# Output of a DFT surrogate for known or invented materials

compound, space group, system, method, remark, result
triclinic Sn3GeN8O24, P1, -, ML-r2SCAN, -, ε_∞ 2.92
trigonal Sr5Ta4O15, P-3m1, "O vacancy (v_O) diffusion, ion charge: -2, path: the easiest", ML-r²SCAN on a learned potential's paths, -, E_mig 1.03 eV
bilayer of SrCu2Se6, -, -, ML-r²SCAN+rVV10, this method failed a lab check, W_sep 0.379 J/m2
"melt-quenched amorphous Hf-La-O-N (cation ratio Hf:La = 74:26, N/(N+O) = 0.62)", -, -, ML-r²SCAN+rVV10, a learned potential made the glass, Young's modulus 129 GPa
amorphous Ge27Se58Te15, -, -, an ML model of a learned potential, -, ρ 4.21 g/cm3
KSr2InBi2O9, R-3, -, ML-r2SCAN, -, modulus of rigidity 57 GPa
orthorhombic MnSbSe2Br, Pnma, -, ML-r²SCAN+rVV10, -, hole mass 1.48 m_e
rhombohedral Li2CuScN2, R-3m, v_N defect, ML-HSE06, further charges may be stable, (+1/0) defect level above the top of the valence band 1.76 eV